ML estimates for real and hypothetical materials (not calculations)

Compound & Space group & Method & Result \\
\hline
Ti$_{3}$Rh$_{2}$Ag$_{3}$ & Immm & ML-DFT (r2SCAN) & universal elastic anisotropy (A$_{U}$) 1.22 \\
RbAgMnCl4 & P21/m & ML-r2SCAN+U+rVV10 & magnetic moment per atom 0.000 μB/atom \\